Machine-learning estimates, not calculations

formula	symmetry	case	theory	remark	result
zinc-blende CdTe	-	Te-site N with an adjacent Te vacancy [+3]	ML-estimated r2SCAN	-	activation energy for migration 1.22 eV
ZrSiO4	I41/amd	P replacing a Zr atom beside a Ni atom occupying a Si site	ML-HSE06	shallow levels aren't counted	transition level above valence band (0/-1) 2.52 eV
YF3	-	S interstitial with charge +2, orthorhombic	ML-estimated r2SCAN	-	migration energy 1.16 eV
θ-Al2O3	-	nearest-neighbor pair of a Sn atom occupying an Al site and Cl substituting for O	ML-HSE06	-	pair binding energy at total charge -2 0.89 eV
rutile SnO2	-	Cd on Sn's site next to a vacancy of Sn	surrogate HSE06	-	charge-conserving binding energy for Cd_Sn(-1) + v_Sn(0) → Cd_Sn–v_Sn(-1) 1.56 eV
diamond cubic Si	Fd-3m	Au on Si's site next to Zn on Si's site	estimated HSE06	-	binding energy at E_F = the valence band's top 1.62 eV
cubic In2O3	-	interstitial Co with the H_i defect as its nearest neighbour	estimated HSE06	shallow levels aren't counted	+3/+2 level, VBM-referenced 1.52 eV
rhombohedral LaAlO3	R-3c	nearest-neighbour pair of substitutional Mg on the La site and the Y-on-Al substitution	surrogate HSE06	-	binding energy (positive if they attract) (Mg_La(0) + Y_Al(+1) → Mg_La–Y_Al(+1)) 0.98 eV
3C-SiC	-	H interstitial directly beside a single Co interstitial	ML-HSE06	shallow levels aren't counted	+2/+1 thermodynamic level (from VBM) 1.2 eV
wurtzite AlN	-	nearest-neighbor pair of a vacant Al site and a Sb_Al substitution	ML-estimated HSE06	-	binding energy when E_F lies at the valence band's top -0.32 eV
alpha-quartz SiO2	-	B_Si-Cu_i pair	surrogate HSE06	-	complex binding energy, B_Si(0) + Cu_i(+1) → B_Si–Cu_i(+1) 2.52 eV
SiGe	F-43m	interstitial silver diffusion, ordered zinc-blende, charge 0	surrogate HSE06	-	activation energy for migration 0.5 eV
TiSi2	-	Br_Si–V_Si pair, C54	surrogate r2SCAN	-	migration barrier 1.04 eV
Ge	Fd-3m	interstitial Cr diffusion, diamond-cubic, charge +3	ML-predicted r2SCAN	-	long-range migration barrier 0.93 eV
zinc-blende InP	F-43m	sodium replacing an indium atom paired with selenium at a phosphorus site	surrogate HSE06	shallow levels aren't counted	0/-1 ionization level above the VBM 0.12 eV
h-BN	P63/mmc	Lu on B's site next to N on B's site	estimated HSE06	-	neutral complex dissociation energy 1.29 eV
ZnO	-	+1 state of interstitial In atoms, wurtzite	surrogate r2SCAN	-	hopping barrier for long-range diffusion 0.74 eV
cubic Sc2O3	Ia-3	complex of Li on the Sc site and Nb substituting for Sc	ML-HSE06	-	binding energy of the pair in charge state +2 0.37 eV
hafnon, HfSiO4	-	+3 state of I on interstitial sites	ML-predicted r2SCAN	-	diffusion barrier 1.31 eV
GaN	P63mc	Ti interstitial in the 0 charge state, wurtzite	ML-predicted r2SCAN	-	hopping barrier for long-range diffusion 1.77 eV
zinc-blende ZnS	-	Ca on Zn's site next to a vacancy of Zn	ML-estimated HSE06	shallow levels aren't counted	thermodynamic 0/-2 level above the valence band 1.04 eV
zinc-blende ZnSe	-	gallium at a selenium site next to oxygen at a selenium site	estimated HSE06	-	binding energy for Ga_Se(-1) + O_Se(0) → Ga_Se–O_Se(-1) 0.3 eV
alpha-SnO	-	Li_Sn-Na_Sn pair	ML-predicted HSE06	shallow levels aren't counted	(0/-1) level measured from the valence band maximum 0.1 eV
HfZrO4	Pc	nearest-neighbor pair of Ga on the Hf site and a Be atom occupying a Hf site, an ordered alloy	ML-HSE06	shallow levels aren't counted	ε(+1/0) referenced to the valence band edge 0.89 eV
orthorhombic Si2N2O	-	N vacancy paired with an extra Fe atom between lattice sites at nearest-neighbour distance	ML-predicted HSE06	-	pair binding energy (v_N(+1) + Fe_i(+1) → v_N–Fe_i(+2)) 0.11 eV
polar orthorhombic HfO2	-	one Li atom in an interstitial position and S substituting for O on neighbouring sites	estimated HSE06	-	binding energy for S_O(-2) + Li_i(-1) → S_O–Li_i(-3) 0.61 eV
zinc-blende BAs	-	C atom occupying an As site next to substitutional P on the B sublattice	surrogate HSE06	-	energy released by the reaction C_As(-1) + P_B(+2) → C_As–P_B(+1) 1.65 eV
WSe2	P63/mmc	Ga_i with charge +1, bulk 2H	ML-r2SCAN	-	activation energy for migration 1.46 eV
crystalline InGaZnO4, with Ga and Zn ordered in rows	-	O monovacancy as a nearest neighbour of Ga at a site normally held by O	estimated HSE06	-	pair binding energy (Ga_O(+1) + v_O(+2) → Ga_O–v_O(+3)) 0.31 eV
monoclinic ZrO2	-	Sn substituting for Zr directly beside substitutional Ba on the Zr site	surrogate HSE06	-	reaction energy gain for Ba_Zr(-2) + Sn_Zr(-2) → Ba_Zr–Sn_Zr(-4) -0.43 eV
wurtzite BeO	-	interstitial Ni atom next to Ti substituting for Be	surrogate HSE06	-	binding energy of the pair in charge state -4 0.73 eV
GaAs	F-43m	mobile interstitial W in the 0 charge state, zinc-blende	ML-r2SCAN	-	hopping barrier for long-range diffusion 1.16 eV